Surrogate-model predictions:

## amorphous Ga₁₁As₄₄Te₁₆Se₂₉ (at.%)
ML-r2SCAN+rVV10 results
remark: a learned potential made the glass
Young's modulus (Y): 23 GPa

## YTa2Ag2 (I4/mmm)
ML-r2SCAN results
G: 41 GPa

## TiCoZn2 (Pmmn)
ML-r2SCAN results
bulk modulus K: 127 GPa

## InYO₃ (Pm3̄m)
ML-evGW0 results
predicted band-gap energy: 3.1 eV